{"compound": "amorphous As18Se35S47 (at.%)", "method": "an ML model of a learned potential", "dens. [g/cm3]": 3.18}
{"compound": "aluminum(100)/1L-PtSe2 contact", "method": "ML-r²SCAN+rVV10 with HSE06 band edges", "remark": "this method failed a lab check", "n-type Schottky barrier [eV]": 0.94}
{"compound": "NbCuS3", "space_group": "Pnma", "system": "S_i, in the growth limit that most favours this defect", "method": "ML-r²SCAN with HSE06 band edges", "remark": "further charges may be stable", "formation energy with the Fermi level at midgap [eV]": 1.49}
{"compound": "(Sr,In)Ox-inserted amorphous SiO2/HfO2 (inserted cations: 75% Sr, 25% In)", "method": "ML-r2SCAN", "remark": "a learned potential made the glass; this method failed a lab check; the HfO2 is largely crystalline", "ΔVt [V]": -0.985}
{"compound": "Mg in Cu at 800 K", "method": "ML-r2SCAN", "grain-boundary segregation free energy ΔG_seg [eV]": -0.45}
{"compound": "La0.5Y0.5Sc0.75Lu0.25O3/LaScO3 on PrScO3(001)", "method": "an ML model of a dielectric-dependent hybrid + spin-orbit coupling", "remark": "this method failed a lab check", "conduction band offset of LaScO3 with respect to La0.5Y0.5Sc0.75Lu0.25O3 [eV]": -0.22}
{"compound": "SnTcAg2Cl8", "space_group": "P-1", "method": "ML-r²SCAN+rVV10", "effective hole mass [m_e]": 2.43}
{"compound": "amorphous Si52Sr48 oxynitride with 26% N", "method": "ML-r²SCAN+rVV10", "remark": "a learned potential made the glass", "dens. [g/cm3]": 3.73}
{"compound": "amorphous Al2O3–B2O3–La2O3 (54 mol% Al2O3, 38 mol% B2O3, 8 mol% La2O3)", "method": "ML-r2SCAN", "remark": "a learned potential made the glass", "zero-frequency dielectric constant": 7.9}
{"compound": "NaLaSi2Se3", "space_group": "P-4n2", "system": "(103) surface, from the bulk band edges", "method": "ML-r²SCAN+rVV10", "ionization potential [eV]": 4.61}
{"compound": "Pt5Si", "space_group": "Cmmm", "method": "ML-r2SCAN", "estimated VBM–CBM gap [eV]": 0.00}
{"compound": "amorphous Al0.79Zr0.21O0.92N0.45", "method": "ML-r²SCAN+rVV10", "remark": "a learned potential made the glass", "dens. [g/cm3]": 3.75}
{"compound": "Hf2Bi2H", "space_group": "C2/m", "system": "(20-1) surface", "method": "ML-r2SCAN", "E_vac − EF [eV]": 4.02}
{"compound": "ScTl2NaI6", "space_group": "R3", "method": "ML-r²SCAN+rVV10", "enthalpy of formation [eV/atom]": -1.11}
{"compound": "gold(100) [Fm-3m]/strontium oxide (100) [Fm-3m] stack", "method": "ML-r²SCAN+rVV10", "remark": "this method failed a lab check", "work of separation W_sep [J/m²]": 0.89}
{"compound": "Si1−xGex (x = 0.625)/GaAs1−xSbx (x = 0.625) heterojunction on Si0.25Ge0.75(001)", "method": "ML-HSE06 + spin-orbit coupling", "remark": "this method failed a lab check", "conduction band offset of GaAs0.375Sb0.625 with respect to Si0.375Ge0.625 [eV]": 0.21}
{"compound": "Y5SiTe4 (001) surface", "space_group": "I4/m", "method": "an ML model of the study of adsorption in HSE06 (starting from r²SCAN's structures)", "adsorption energy E_ads of H at the HSE06 level [eV]": -0.11}
{"compound": "O20Sb7", "space_group": "R-3", "method": "ML-r2SCAN", "compression modulus [GPa]": 111}
{"compound": "Pt5MgGe", "space_group": "P4/mmm", "method": "ML-r2SCAN", "elastic shear modulus [GPa]": 77}
{"compound": "Cd2Sr3As2Te2", "space_group": "R-3m", "system": "neutral V_Te, Te-rich growth conditions", "method": "ML-r²SCAN+rVV10", "energy of formation [eV]": 4.39}
{"compound": "SnZrSrSeO3", "space_group": "P1", "system": "temp. 300 K", "method": "ML-r2SCAN", "lattice thermal conductivity without isotope scattering [W/mK]": 2.09}
{"compound": "SnP2O6", "space_group": "P2_1/c", "system": "O diffusing interstitially, ion charge: -2, path: the easiest", "method": "ML-r²SCAN on a learned potential's paths", "migration barrier Em [eV]": 0.70}
{"compound": "Zr8Sb3SeS3I (11-20) surface", "space_group": "R3m", "method": "ML-r2SCAN", "E_vac − EF [eV]": 3.70}
{"compound": "Ba2FeWO6", "space_group": "Fm-3m", "system": "Fe and W on each other's sites, charge: 0", "method": "ML-r2SCAN", "swap energy ΔE_swap for two nearby atoms [eV]": 2.21}